Estimates, from a fitted model

# ML-estimated atomic volume [Å^3]; ML-estimated T_m [K]; ML-estimated formation enthalpy [eV per atom]
RbAlSe3, 30 870 -1.1
MoH4N2O3, 10.4 510 -0.8
EuSi3, 18.7 1400 -0.44
TlIn0.3Hg0.7, 26 400 -0.04
SBi3 (Pnma, no. 62), 30 750 -0.16
Ti2MnCuO6, 10.5 1600 -2.6
NaPrGeO4, 14.0 1600 -2.7
NaAuI4, 37 540 -0.49
Y3Si6N11, 11.8 2100 -1.5
KSmSe2, 30 1700 -2.0
Ge3Pd5, 15.0 1300 -0.54
Ga3InS2NCl5, 24 810 -1.1
SrVCrS5, 21 1400 -1.3
GeCl12C6S2F2, 24 280 -0.44
H8PbBr3NO2, 14.2 550 -0.8
MgZrF6 (magnesium hexafluorozirconate), 15.6 1500 -4.0